Estimates, from a fitted model

# ML-estimated Debye temperature θ_D [kelvins]; ML-estimated formation enthalpy [eV/at.]
S6V2Zn | 299 -0.84
HfGaPt2 | 204 -0.98
SrMg2Ga2N4 | 518 -0.86
PbS8TaTl3 | 156 -0.49
cubic Cu3O12Ru4Zn (Im-3) | 486 -1.10
CoN3O2Se3 | 197 -0.01
Gd3Sb5Zr | 234 -1.09
hexagonal Ti3Al0.6Ga0.4 (P6_3/mmc) | 467 -0.30
Pr2Pd3As5 | 261 -0.91
Mg4P6Pd7 | 273 -0.66
Sb2Tl | 133 -0.03
HfNiC2 | 522 -0.48
Pr0.2Dy0.8 | 164 -0.05
Ba2Cu2MgO2S2 | 314 -1.95
Gd10Y3Zn3In11Rh4 | 228 -0.68
HgBi (P4/mmm) | 92.1 -0.03